- a-Al$_{25}$Si$_{14.6}$La$_{2.1}$O$_{35}$N$_{23.3}$: ML-DFT-r2SCAN (remark: a learned potential made the glass) predicted E$_{g}$ (with band tails) 3.13 eV
- Mo$_{3}$TiNaRbO$_{12}$ [Imm2]: ML-DFT-HSE06 optical permittivity ε$_{opt}$ 3.59
- V4Ru5Ga [P4/mmm]: ML-DFT-r2SCAN predicted band gap 0.00 eV
- monoclinic CuAl (001) contact to ferroelectric orthorhombic HfO$_{2}$ (210): ML-r2SCAN+rVV10 with HSE06 band edges (remark: this method failed a lab check) n-type Schottky barrier height 1.63 eV
- Rh$_{6}$La$_{2}$P [Fm$\bar{3}$m], pair of La_Rh and Rh_La antisite defects, charge: 0: ML-DFT-r2SCAN swap energy ΔE$_{swap}$ for two nearby atoms 3.91 eV
- RuZr$_{2}$C$_{3}$ [Immm]: ML-DFT-r2SCAN G-modulus 162 GPa
- interface of CdSe with In$_{0.1875}$Al$_{0.8125}$As$_{0.375}$Sb$_{0.625}$ on a (110) GaSb substrate: ML-HSE06 with spin–orbit coupling (remark: this method failed a lab check) CBM of the second layer relative to the first layer 1.15 eV
- Na4Zn9Cu2S12 [P41212]: ML-r2SCAN+rVV10 (remark: without LO-TO splitting) highest phonon wavenumber at q = 0 (without LO–TO splitting) 373 cm^-1
- amorphous Al59Mg21Si17Ti3 oxide: ML-DFT-r2SCAN (remark: a learned potential made the glass) predicted E$_{g}$ (with band tails) 3.56 eV
- Ba3Ga2O6 [I4/mmm]: ML-DFT-HSE06 predicted band gap 2.19 eV
- CeHF$_{2}$ [R3m]: ML-DFT-HSE06 predicted band gap 4.13 eV
- iridium diphosphide [P2$_{1}$/c], $\mathrm{Ti_{P}}$, in the growth regime where the defect forms most readily: ML-r2SCAN with HSE06 band edges (remark: further charges may be stable) E$_{form}$ (E$_{F}$ at midgap) 2.59 eV
- Cu$_{9}$Se$_{8}$ [P1]: ML-DFT-r2SCAN G-modulus 17.2 GPa
- SnSb2O6 [C2/c], Sn migration by the vacancy mechanism, charge: 2, path: the easiest: ML-r2SCAN on a learned potential's paths diffusion energy barrier 2.41 eV
- BaZn2O3 [Immm]: ML-r2SCANh ε$_{s}$ 21.9
- Ga$_{2}$SSe$_{2}$(0 1 0) slab [Cc]: ML-r2SCAN+rVV10 ionization energy 5.96 eV